an ML model of a dielectric-dependent hybrid + spin-orbit coupling predicts that K0.5Ag0.5NbO3/KNbO3 on K0.5Ag0.5TaO3(001) (remark: this method failed a lab check) has a hole barrier from the first layer into the second of 0.29 eV.

an ML model of a dielectric-dependent hybrid + spin-orbit coupling gives SrHf0.5Ti0.5O3/K0.5Ag0.5Ta0.75Sb0.25O3 on LaScO3(001) (remark: this method failed a lab check) a hole barrier from the first layer into the second of -0.12 eV.

an ML model of a dielectric-dependent hybrid + spin-orbit coupling predicts that the β-Al0.5In0.25Ga1.25O3–β-(AlxGa1−x)2O3 (x = 0.25) heterointerface on β-AlIn0.25Ga0.75O3(010) (remark: this method failed a lab check) has a hole barrier from the first layer into the second of 0.04 eV.

an ML model of a dielectric-dependent hybrid + spin-orbit coupling predicts that YAl0.25In0.75O3/PbHfO3 on KTa0.5Sb0.5O3(001) (remark: this method failed a lab check) has a hole barrier from the first layer into the second of -0.67 eV.

an ML model of a dielectric-dependent hybrid + spin-orbit coupling predicts that the SrHfxTi1−xO3 (x = 0.75)–PbHfxTi1−xO3 (x = 0.25) heterointerface on LaScO3(001) (remark: this method failed a lab check) has a hole barrier from the first layer into the second of -1.23 eV.

an ML model of a dielectric-dependent hybrid + spin-orbit coupling predicts that the LaScO3–BaSnxTi1−xO3 (x = 0.25) heterointerface on KTa0.25Nb0.75O3(001) (remark: this method failed a lab check) has a hole barrier from the first layer into the second of 0.03 eV.

an ML model of a dielectric-dependent hybrid + spin-orbit coupling predicts that the β-Ga2O3–β-Al0.75In0.5Ga0.75O3 heterointerface on β-Al0.5Ga1.5O3(001) (remark: this method failed a lab check) has a hole barrier from the first layer into the second of -0.18 eV.

an ML model of a dielectric-dependent hybrid + spin-orbit coupling predicts that NaTa0.25Nb0.75O3/YScO3 on GdScO3(001) (remark: this method failed a lab check) has a hole barrier from the first layer into the second of 0.06 eV.

an ML model of a dielectric-dependent hybrid + spin-orbit coupling predicts that the β-Al0.25In0.25Ga1.5O3–β-(InxGa1−x)2O3 (x = 0.125) heterointerface on β-Al0.75Ga1.25O3(010) (remark: this method failed a lab check) has a hole barrier from the first layer into the second of 0.05 eV.

an ML model of a dielectric-dependent hybrid + spin-orbit coupling gives β-Al0.75In0.5Ga0.75O3/β-Al0.5Ga1.5O3 on β-Al1.25In0.25Ga0.5O3(001) (remark: this method failed a lab check) a hole barrier from the first layer into the second of 0.15 eV.

an ML model of a dielectric-dependent hybrid + spin-orbit coupling predicts that the NaTaO3–KTaxNb1−xO3 (x = 0.5) heterointerface on NdScO3(001) (remark: this method failed a lab check) has a hole barrier from the first layer into the second of -0.10 eV.

an ML model of a dielectric-dependent hybrid + spin-orbit coupling gives La0.5Y0.5Sc0.75Lu0.25O3/Ba0.5Sr0.5TiO3 on SrTiO3(001) (remark: this method failed a lab check) a hole barrier from the first layer into the second of 0.00 eV.

an ML model of a dielectric-dependent hybrid + spin-orbit coupling predicts that LaScO3/Sr0.5Pb0.5HfO3 on KNbO3(001) (remark: this method failed a lab check) has a hole barrier from the first layer into the second of -0.69 eV.

an ML model of a dielectric-dependent hybrid + spin-orbit coupling gives the PbSnO3–PbHfxTi1−xO3 (x = 0.5) heterointerface on Ba0.5Pb0.5ZrO3(001) (remark: this method failed a lab check) a hole barrier from the first layer into the second of -0.29 eV.

an ML model of a dielectric-dependent hybrid + spin-orbit coupling gives the β-Al0.25In0.25Ga1.5O3–β-(InxGa1−x)2O3 (x = 0.25) heterointerface on β-Al1.25Ga0.75O3(010) (remark: this method failed a lab check) a hole barrier from the first layer into the second of -0.05 eV.

an ML model of a dielectric-dependent hybrid + spin-orbit coupling gives the β-(AlxGa1−x)2O3 (x = 0.625)–β-(AlxGa1−x)2O3 (x = 0.375) heterointerface on β-Al0.25Ga1.75O3(−201) (remark: this method failed a lab check) a hole barrier from the first layer into the second of -0.16 eV.

an ML model of a dielectric-dependent hybrid + spin-orbit coupling predicts that the BaSnxTi1−xO3 (x = 0.5)–YScO3 heterointerface on K0.5Ag0.5SbO3(001) (remark: this method failed a lab check) has a hole barrier from the first layer into the second of -0.27 eV.

an ML model of a dielectric-dependent hybrid + spin-orbit coupling predicts that the SrTiO3–BaSnO3 heterointerface on SrSnO3(001) (remark: this method failed a lab check) has a hole barrier from the first layer into the second of 0.91 eV.

an ML model of a dielectric-dependent hybrid + spin-orbit coupling predicts that the KTaO3–KxAg1−xNbO3 (x = 0.5) heterointerface on PrScO3(001) (remark: this method failed a lab check) has a hole barrier from the first layer into the second of -0.40 eV.

an ML model of a dielectric-dependent hybrid + spin-orbit coupling predicts that the AgNbO3–Ba0.5Ca0.5Sn0.25Ge0.75O3 heterointerface on Sr0.5Pb0.5Sn0.75Ti0.25O3(001) (remark: this method failed a lab check) has a hole barrier from the first layer into the second of 0.80 eV.

an ML model of a dielectric-dependent hybrid + spin-orbit coupling gives the β-(InxGa1−x)2O3 (x = 0.125)–β-AlInxGa1−xO3 (x = 0.5) heterointerface on β-Al1.25Ga0.75O3(001) (remark: this method failed a lab check) a hole barrier from the first layer into the second of -0.06 eV.

an ML model of a dielectric-dependent hybrid + spin-orbit coupling predicts that β-Al0.25In0.5Ga1.25O3/β-Al1.25In0.25Ga0.5O3 on β-Ga2O3(−201) (remark: this method failed a lab check) has a hole barrier from the first layer into the second of 0.52 eV.

an ML model of a dielectric-dependent hybrid + spin-orbit coupling gives the β-AlInxGa1−xO3 (x = 0.25)–β-Ga2O3 heterointerface on β-Al1.5In0.25Ga0.25O3(001) (remark: this method failed a lab check) a hole barrier from the first layer into the second of -0.10 eV.

an ML model of a dielectric-dependent hybrid + spin-orbit coupling predicts that the CaSnxTi1−xO3 (x = 0.5)–NaSbO3 heterointerface on Ba0.5Pb0.5Sn0.5Ti0.5O3(001) (remark: this method failed a lab check) has a hole barrier from the first layer into the second of 0.23 eV.

an ML model of a dielectric-dependent hybrid + spin-orbit coupling gives the BaxPb1−xHfO3 (x = 0.5)–BaxSr1−xHfO3 (x = 0.5) heterointerface on K0.5Na0.5Nb0.5Sb0.5O3(001) (remark: this method failed a lab check) a hole barrier from the first layer into the second of 0.96 eV.

an ML model of a dielectric-dependent hybrid + spin-orbit coupling gives the KxAg1−xTaO3 (x = 0.5)–YInO3 heterointerface on SrTiO3(001) (remark: this method failed a lab check) a hole barrier from the first layer into the second of 0.15 eV.

an ML model of a dielectric-dependent hybrid + spin-orbit coupling gives the β-AlGaO3–β-AlxIn1−xGaO3 (x = 0.5) heterointerface on β-Ga2S3(−201) (remark: this method failed a lab check) a hole barrier from the first layer into the second of -0.58 eV.

an ML model of a dielectric-dependent hybrid + spin-orbit coupling gives the KTaxSb1−xO3 (x = 0.25)–AgNbO3 heterointerface on NdGaO3(001) (remark: this method failed a lab check) a hole barrier from the first layer into the second of -1.68 eV.

an ML model of a dielectric-dependent hybrid + spin-orbit coupling gives the β-Al0.75In0.5Ga0.75O3–β-AlInxGa1−xO3 (x = 0.5) heterointerface on β-Al0.5Ga1.5O3(010) (remark: this method failed a lab check) a hole barrier from the first layer into the second of 0.09 eV.

an ML model of a dielectric-dependent hybrid + spin-orbit coupling predicts that β-Sc1.25Ga0.75O3/β-Al0.5Ga1.5O3 on β-Al0.5In0.25Ga1.25O3(010) (remark: this method failed a lab check) has a hole barrier from the first layer into the second of 0.00 eV.

an ML model of a dielectric-dependent hybrid + spin-orbit coupling gives the β-(AlxGa1−x)2O3 (x = 0.375)–β-(InxGa1−x)2O3 (x = 0.125) heterointerface on β-Al0.5Ga1.5O3(010) (remark: this method failed a lab check) a hole barrier from the first layer into the second of 0.03 eV.

an ML model of a dielectric-dependent hybrid + spin-orbit coupling gives the LaAlO3–CaGeO3 heterointerface on NaTaO3(001) (remark: this method failed a lab check) a hole barrier from the first layer into the second of 0.27 eV.